ML-r2SCAN+rVV10 gives amorphous Al73Te27 oxide (remark: a learned potential made the glass) a density of 4.07 g/cm3. ML-r2SCAN+rVV10 predicts that glassy Sr0.7Ca0.3O0.439N0.374 (remark: a learned potential made the glass) has a density of 3.77 g/cm3.